Machine-learning estimates, not calculations

IrGe(001) [Pnma]/Pd4Se(100) [P-421c] was studied in ML-estimated r2SCAN+rVV10, where its work per unit area to separate the interface into two free surfaces equals 3.43 J m-2.

yttrium monoselenide (100) [Fm-3m]/niobium nitride (100) [Fm-3m] was studied in ML-estimated r2SCAN+rVV10, where its work per unit area to separate the interface into two free surfaces equals 1.09 J m-2.

Within ML-estimated r2SCAN+rVV10, TmAu(111) [Pm-3m]/KErTe2(0001) [R-3m] (remark: this method failed a lab check: work of separation) is found to have a work per unit area to separate the interface into two free surfaces of 0.88 J m-2.

Within ML-estimated r2SCAN+rVV10, dinickel germanide (001) [Pnma]/CuBSe2(101) [I-42d] (remark: this method failed a lab check: work of separation) is found to have a work per unit area to separate the interface into two free surfaces of 2.12 J m-2.